Surrogate-model predictions

α-quartz SiO2, As on the O sublattice and substitutional Y on the Si site side by side / ML-predicted HSE06 (remark: shallow levels aren't counted) / thermodynamic -1/-2 level above the valence band 5.61 eV
silicon, B on the Si sublattice paired with Nb on the Si sublattice at nearest-neighbour distance / ML-predicted HSE06 / neutral binding energy 1.52 eV
bulk 2H-MoS2, one Cu atom in an interstitial position adjacent to interstitial Cl / ML-HSE06 (remark: shallow levels aren't counted) / ε(+1/0) referenced to the valence band edge 0.59 eV
wurtzite AlN (P63mc), Zn_Al-Ni_i pair / surrogate HSE06 (remark: shallow levels aren't counted) / location of ε(0/-1) above the valence band edge 3.27 eV
4H-SiC (P63mc), nearest-neighbour configuration of the C_i defect and the Br-on-C substitution / ML-estimated HSE06 / binding energy (positive if they attract) (Br_C(+1) + C_i(0) → Br_C–C_i(+1)) 3.13 eV
ferroelectric orthorhombic HfO2, single Co interstitial directly beside Ta at a site normally held by Hf / estimated HSE06 (remark: shallow levels aren't counted) / transition level above valence band (-3/-4) 5.32 eV
monoclinic ZrO2, C on O's site next to W on Zr's site / surrogate HSE06 / equilibrium binding energy at the host's own trapped hole's level -1.92 eV
hexagonal La2O3, single Be interstitial with the Cu interstitial as its nearest neighbour / estimated HSE06 (remark: shallow levels aren't counted) / CBM-referenced depth of ε(+3/+1) 1.53 eV
cubic BN, +2 state of interstitially diffusing Cr / surrogate HSE06 / energy barrier for diffusion (excluding formation) 2.41 eV
Hf0.5Zr0.5O2 in hafnia's polar orthorhombic form, with Hf and Zr in alternate (001) planes, S_O-H_i pair / ML-estimated HSE06 (remark: shallow levels aren't counted) / -1/-3 level, VBM-referenced 5.49 eV
θ-Al2O3, nearest-neighbour configuration of the Be_Al substitutional defect and one F atom in place of a host O atom / estimated HSE06 / binding energy when E_F lies at mid-gap 1.25 eV
cubic GaAs, empty Ga lattice site in the first coordination shell of substitutional Ca on the Ga site / ML-predicted HSE06 / binding energy (positive if they attract) (between neutral defects) 1.02 eV
GeO2 (P42/mnm), Be interstitial carrying total charge +2, rutile / estimated HSE06 / diffusion barrier 0.73 eV
cubic Y2O3 (Ia-3), Ga on O's site next to interstitial O / surrogate HSE06 (remark: shallow levels aren't counted) / transition level below conduction band (+3/+1) 3.39 eV
diamond-cubic Ge (Fd-3m), first-neighbour pair formed by an extra O atom between lattice sites and a single Zn atom replacing Ge / estimated HSE06 / complex binding energy, Zn_Ge(-2) + O_i(0) + h⁺ → Zn_Ge–O_i(-1) 0.13 eV
zircon, ZrSiO4, Y on the Si sublattice as a nearest neighbour of the Na interstitial / ML-estimated HSE06 (remark: shallow levels aren't counted) / location of ε(+2/+1) above the valence band edge 0.34 eV
rutile TiO2, N_i-Na_i pair / ML-predicted HSE06 (remark: shallow levels aren't counted) / thermodynamic +2/+1 level above the valence band 1.83 eV
wurtzite GaN (P63mc), vacancy on the N site paired with a Ga_i interstitial / ML-estimated HSE06 (remark: shallow levels aren't counted) / energy of the +2/+1 transition below the conduction band bottom 0.8 eV
zinc-blende InP (F-43m), C on In's site next to a vacancy of In / ML-HSE06 (remark: shallow levels aren't counted) / location of ε(0/-1) above the valence band edge 0.53 eV